Rough figures, taken from calculations and perturbed at random.

The approximate r2SCAN+rVV10 with HSE06 band edges prediction for the valence band offset ΔEv (positive if lower in the top layer) of a MoS2/PdSe2 heterobilayer (remark: this method failed a lab check: barrier for holes) is 0.1 eV.
For the valence band offset ΔEv (positive if lower in the top layer) for a SnSe2/Mo0.25W0.75S2 heterobilayer (remark: this method failed a lab check: barrier for holes), the approximate r2SCAN+rVV10 with HSE06 band edges value is about 0.30 eV.
For reference, the approximate r2SCAN+rVV10 with HSE06 band edges valence band offset ΔEv (positive if lower in the top layer) for a BiOCl/Mo0.75W0.25Se2 heterobilayer (remark: this method failed a lab check: barrier for holes) is about 2.49 eV.
The value we adopt for the approximate r2SCAN+rVV10 with HSE06 band edges valence band offset ΔEv (positive if lower in the top layer) of a SnSe2/PtTeS heterobilayer (remark: this method failed a lab check: barrier for holes) is 0.68 eV.
Modelling a WSi2N4/GaSe heterobilayer (remark: this method failed a lab check: barrier for holes) with approximate r2SCAN+rVV10 with HSE06 band edges, one finds that the valence band offset ΔEv (positive if lower in the top layer) is about -1.08 eV.
In the approximate r2SCAN+rVV10 with HSE06 band edges description of a Mo0.25W0.75Se2/HfNCl heterobilayer (remark: this method failed a lab check: barrier for holes), the valence band offset ΔEv (positive if lower in the top layer) is -2.50 eV.
Based on approximate r2SCAN+rVV10 with HSE06 band edges, the valence band offset ΔEv (positive if lower in the top layer) for a WSTe/SnSe2 heterobilayer (remark: unreliable, as it has next to no gap; this method failed a lab check: barrier for holes) is estimated at about -0.93 eV.
According to approximate r2SCAN+rVV10 with HSE06 band edges, the valence band offset ΔEv (positive if lower in the top layer) for BiOCl on GeBi2Te4 (remark: this method failed a lab check: barrier for holes) equals about 3.14 eV.
